# Machine-learning estimates (not simulated directly)

[ML-r²SCAN+rVV10] Rb2Cd3H8 in C2/m: hole mass = 1.21 m_e
[ML-r²SCAN] cubic ordered Mg0.25Zn0.75O in P-43m: hole mass = 1.98 m_e
[ML-r²SCAN+U] orthorhombic Co2 F2 O5 Sr3 in Imm2: hole mass = 0.92 m_e
[ML-r²SCAN+U] rhombohedral Ni6 O9 V2 in R-3: hole mass = 10.0 m_e
[ML-r²SCAN] rhombohedral Br3 O12 Ti1 V1 in R3c: hole mass = 5.6 m_e
[ML-r²SCAN] trigonal Au1 In2 K1 S3 Se1 in P3m1: hole mass = 1.03 m_e
[ML-r²SCAN] Nd4Cu(TeO3)5Br3 in C2: hole mass = 22.5 m_e
[ML-r²SCAN] monoclinic ordered Na4Cu4Br7.5Cl2.5O in C2/c: hole mass = 7.8 m_e
[ML-r²SCAN] tetragonal Br1 F15 H4 N1 Sb5 in I-4: hole mass = 10.3 m_e
[ML-r²SCAN] orthorhombic Al1 At1 Te1 in Pnma: hole mass = 0.90 m_e
[ML-r²SCAN] cubic F6 Mn1 Sn1 in Fm-3m: hole mass = 3.05 m_e
[ML-r²SCAN+U] monoclinic Ca1 Co3 O14 V4 in P21/c: hole mass = 12.5 m_e